Approximate values: calculated results with some random noise added.

Result for the GaAs/Ge(001) heterojunction with Zn replacing an interfacial Ge atom (0.78×10¹⁴ cm⁻²), approximate r2SCAN level, impurity energy at the interface relative to the Ge interior: about -0.8 eV.
Density functional theory with approximate r2SCAN puts the impurity segregation energy (interface minus bulk GaP) for the F interstitial at the interface between GaP and the Si(001) substrate (0.84×10¹⁴ cm⁻²) at -0.20 eV.
With the approximate HSE06 functional, the impurity energy at the interface relative to the Si interior for Sn incorporated on Ge or Si sites at the boundary between the Ge layer and the underlying Si(110) (1.59×10¹⁴ cm⁻²) works out to about -0.01 eV.
The approximate r2SCAN prediction for the impurity segregation energy (interface minus bulk In0.5Al0.5As) of the In0.5Al0.5As/In0.5Ga0.5As(001) heterostructure with an interfacial As atom replaced by P (1.44×10¹⁴ cm⁻²) is 0.0 eV.
For reference, the approximate HSE06 impurity segregation energy (interface minus bulk In0.5Al0.5As) for F as an interstitial at the interface of In0.5Al0.5As on InP(001) (1.43×10¹⁴ per cm²) is 0.04 eV.
Evaluating the impurity segregation energy (interface minus bulk Si0.5Ge0.5) for Tl substituting for Ge or Si at the interface between Si0.5Ge0.5 and the Ge(001) substrate (1.55×10¹⁴ cm⁻²) (remark: the alloy is an ordered stand-in) with approximate HSE06 gives about -0.2 eV.
Our approximate HSE06 estimate of the impurity segregation energy (interface minus bulk GaAs) for the Al0.5Ga0.5As/GaAs(001) heterostructure with an interfacial As atom replaced by Se (1.56×10¹⁴ cm⁻²) is about 0.0 eV.
Q: What is the approximate HSE06 impurity energy at the interface relative to the Si interior for Bi_Ge or Bi_Si at the Si0.5Ge0.5/Si(110) interface (1.19×10¹⁴ cm⁻²) (remark: the alloy is an ordered stand-in)? A: about 0.01 eV.
Approximate HSE06 puts the impurity energy at the interface relative to the Si interior for In incorporated on Ge or Si sites at the boundary between the Ge layer and the underlying Si(110) (1.59×10¹⁴ cm⁻²) at about -0.4 eV.
The impurity segregation energy (interface minus bulk In0.5Al0.5As) that approximate r2SCAN assigns to the In0.5Al0.5As/In0.5Ga0.5As(001) heterostructure with an interfacial As atom replaced by Se (1.44×10¹⁴ cm⁻²) is about -0.14 eV.
The entry for O as an interstitial at the interface of Ge on Si0.25Ge0.75(001) (1.59×10¹⁴ per cm²) (remark: the alloy is an ordered stand-in) records the approximate r2SCAN impurity energy at the interface relative to the Ge interior as -1.8 eV.
The approximate r2SCAN data give the impurity segregation energy (interface minus bulk Si0.25Ge0.75) for Br as an interstitial at the interface of Ge on Si0.25Ge0.75(001) (1.59×10¹⁴ per cm²) (remark: the alloy is an ordered stand-in) as -0.18 eV.
Evaluating the impurity segregation energy (interface minus bulk GaP) for the F interstitial at the interface between GaP and the Si(001) substrate (1.69×10¹⁴ cm⁻²) with approximate r2SCAN gives -0.45 eV.
Approximate r2SCAN predicts the impurity segregation energy (interface minus bulk Si0.5Ge0.5) for Tl_Ge or Tl_Si at the Si0.5Ge0.5/Si(111) interface (0.65×10¹⁴ cm⁻²) (remark: the alloy is an ordered stand-in) to be 0.1 eV.
For reference, the approximate r2SCAN impurity energy at the interface relative to the Si interior for the Cu interstitial at the interface between Si0.75Ge0.25 and the Si(001) substrate (1.69×10¹⁴ cm⁻²) (remark: the alloy is an ordered stand-in) is 0.0 eV.
